- BaCdMoF7 in P2_1/c, no. 14: ML-r2SCAN+U me* 0.61 m0
- MgTl(SeO3)2 in C2/m, no. 12: ML-r2SCAN me* 3.2 m0
- C6H6ONBr in P21: ML-r2SCAN+rVV10 me* 4.6 m0
- RhSeCl in P21/c: ML-r2SCAN+rVV10 me* 0.90 m0
- Mn3SiO8 in Pmc21: ML-r2SCAN+U me* 2.25 m0
- Sm8H2Ag5N5O9 in P-1, no. 2: ML-r2SCAN+rVV10 me* 1.14 m0
- Ba3HfW3O14 in Pnnm, no. 58: ML-r2SCAN me* 2.26 m0
- K3Bi2ScO6 in C2/m: ML-r2SCAN me* 0.73 m0
- NpOBr in P4/nmm: ML-r2SCAN me* 2.52 m0
- Li3Ce2AgS6 in C2/m, no. 12: ML-r2SCAN me* 33 m0
- GdTeBr in Pmmn, no. 59: ML-r2SCAN+rVV10 me* 2.9 m0
- V7Cr3Cu3O25 in C2, no. 5: ML-r2SCAN+U me* 14.4 m0
- Y2Ni2O5 in P2/m, no. 10: ML-r2SCAN+rVV10 me* 3.1 m0
- Cu3TiTa3O11 in C2/c: ML-r2SCAN+U me* 1.86 m0
- Bi2MnHfS6 in C2/m: ML-r2SCAN+rVV10 me* 0.58 m0
- SrCa3Se4 in Cmmm, no. 65: ML-r2SCAN+rVV10 me* 0.40 m0
- Al3VN6O19F6 in R-3: ML-r2SCAN me* 20.4 m0
- CsSb3O6(SeO3)2 in P-3m1: ML-r2SCAN me* 0.60 m0
- CsBaNpO4 in I-4m2, no. 119: ML-r2SCAN me* 6.3 m0
- C6H3ONBr4 in P-1, no. 2: ML-r2SCAN+rVV10 me* 4.2 m0
- Ag2Zn2W3O12 in P1: ML-r2SCAN me* 2.31 m0
- Li4H2O3 in P-6m2, no. 187: ML-r2SCAN me* 0.64 m0
- Rb6In3As5 in Cmce, no. 64: ML-HSE06 with spin-orbit coupling where it matters, over all directions me* 0.195 m0
- La3Ga3Cr2O12 in Ia-3d, no. 230: ML-r2SCAN+U me* 1.37 m0